# Values estimated by a neural network for real and hypothetical materials

## CuBe4O5 [P-4m2]
ML-r2SCAN+U results
mean electron mass: 3.0 m_e

## Mg4Ta2O9 [P-3c1], carriers: electrons
ML-HSE06 with spin-orbit coupling where it matters, over all directions results
mean electron mass: 1.43 m_e

## C16H38I2N4O2 [P-1]
ML-r2SCAN+rVV10 results
mean electron mass: 2.54 m_e

## BaLaCaNbO6 [F-43m]
ML-r²SCAN results
mean electron mass: 1.06 m_e

## FrInCl2F2 [P4/mmm]
ML-r²SCAN results
mean electron mass: 0.45 m_e

## Sr2MnZrO6 [Fm-3m]
ML-r²SCAN results
mean electron mass: 0.62 m_e

## RbTiSe2 [Fddd]
ML-r2SCAN+rVV10 results
mean electron mass: 2.09 m_e

## Sr2La2CrGaO8 [P2_1/c]
ML-r²SCAN results
mean electron mass: 1.57 m_e